Estimates, from a fitted model

For each compound: ML-estimated C_12 [GPa]; ML-estimated highest phonon frequency [meV]
Hg0.3TePb0.7O4: 60, 94.8
CaP2CO6: 36, 182
Eu3Sb2Pt2: 36, 20.1
ZnTe0.9S0.1: 42, 33.7
K3Cu3BF12: 24, 113
intermetallic YIr0.25Sn1.42: 55, 24.4
intermetallic AlMnZn2: 72, 36.6
RbCaBr3: 10, 25.6
intermetallic Sn3Tl4: 33, 14.6
Ho2Pb2O7 pyrochlore: 100, 84.0
titanium molybdenum nitride Ti0.98Mo0.02N0.98: 130, 71.8
yttrium(III) telluride (Y2Te3): 19, 22.1
intermetallic Cu0.81Ni0.19: 130, 32.9
chromium germanide CrGe2: 41, 33.3
Sr3GeO5: 39, 99.8
AsH5: 3.1, 309